Rough figures, taken from calculations and perturbed at random

formula & system & theory & result \\
\hline
monoclinic HfO2 & one Ta atom in place of a host Hf atom as a nearest neighbour of a single Si atom replacing Hf & approximate HSE06 & binding energy (positive if they attract) (Si_Hf(0) + Ta_Hf(0) → Si_Hf–Ta_Hf(0)) 0.59 eV \\
zinc-blende GaAs & B-on-Ga substitution directly beside the Mg-on-Ga substitution & approximate HSE06 & binding energy (positive if they attract) (between neutral defects) -0.09 eV \\